Crystal; Space group; Method; Bulk modulus B [GPa]
LaZn8Ga5Cu4; I4/mcm; ML-r²SCAN; 102